Machine-learning estimates, not calculations

Within surrogate r²SCAN+rVV10, Cu3Ge(100) covered by LaZn5(10-10) is found to have a work of separation of 2.26 J/m².
I41/amd WB(001) on Pa-3 CuS2(100) was studied in surrogate r²SCAN+rVV10, where its work of separation equals 1.74 J/m².
P63/mmc Cd(0001) on I4/mmm In(101) was studied in surrogate r²SCAN+rVV10, where its work of separation equals 0.88 J/m².
SrMoO4(101) covered by BaSiO3(001) was studied in surrogate r²SCAN+rVV10, where its work of separation equals 0.66 J/m².